Approximate values from a learned model

According to ML-r2SCAN with HSE06's shift, amorphous Si69La26Ti5 oxide (remark: a learned potential made the glass; this method failed a lab check) has a predicted Tauc gap energy ET of 5.21 eV.
According to ML-r2SCAN+rVV10, monolayer SnSe on VS2 has a work of adhesion W_adh for rigid separation of 0.42 J/m2.
According to ML-r2SCANh, Ba2Be2Ge5C2 in R-3, no. 148 has a formation enthalpy of -0.20 eV/atom.
According to ML-HSE06, CaZnOS in Cmc2_1, no. 36 has a predicted energy gap of 3.95 eV.